Machine-learning estimates, not calculations

Formula  Theory  Remark  Work of separation [J/m²]
P-6m2 GaSe(0001) on Fm-3m KCl(100)  ML-predicted r²SCAN+rVV10  -  0.2
Fm-3m PtSn2(110) on Fddd Sc2Se3(001)  ML-predicted r²SCAN+rVV10  this method failed a lab check: work of separation  0.61
HfRu (110) [Pm-3m]/CuScS2 (11-20) [P3m1] interface  ML-predicted r²SCAN+rVV10  this method failed a lab check: work of separation  2.15
aluminum (111) bonded to hafnium oxide (110) (polar orthorhombic hafnia type)  ML-predicted r²SCAN+rVV10  this method failed a lab check: a work of adhesion's change between two substrates  1.38
boron arsenate (100) [I-4]/rubidium calcium fluoride (100) [Pm-3m] interface  ML-predicted r²SCAN+rVV10  -  0.36
indium germanate (010) [C2/m]/barium telluride (100) [Fm-3m] interface  ML-predicted r²SCAN+rVV10  -  1.14
Zr2Ni (110) [I4/mcm]/scandium monogermanide (111) [Cmcm] interface  ML-predicted r²SCAN+rVV10  -  2.63
P4132 Ta3Al2C(100) on I4/mmm In(110)  ML-predicted r²SCAN+rVV10  -  2.55
lead (111) bonded to rock salt-type vanadium nitride (001)  ML-predicted r²SCAN+rVV10  this method has passed no lab check, and failed one on pairs that react  0.89
Fm-3m ScSb(100) on P-43m Cu3NbSe4(100)  ML-predicted r²SCAN+rVV10  this method failed a lab check: work of separation  0.99
Sm2O2Te (103) [I4/mmm]/silver aluminum selenide (101) [I-42d] interface  ML-predicted r²SCAN+rVV10  -  0.81
Fm-3m Pt(111) on Fm-3m MgS(100)  ML-predicted r²SCAN+rVV10  this method failed a lab check: work of separation  1.39
yttrium disilicide (10-10) [P6/mmm]/KYS2 (0001) [R-3m] interface  ML-predicted r²SCAN+rVV10  this method failed a lab check: work of separation  0.28
C2/m Sr2Ru3O10(100) on Cmc21 Sr2Nb2O7(010)  ML-predicted r²SCAN+rVV10  this method failed a lab check: work of separation  0.9
lanthanum monosulfide (100) [Fm-3m]/SrNb4O6 (001) [P4/mmm] interface  ML-predicted r²SCAN+rVV10  -  2.08
copper tantalum sulfide (110) [P-43m]/ferric oxide (01-12) [R-3c] interface  ML-predicted r²SCAN+rVV10  -  0.7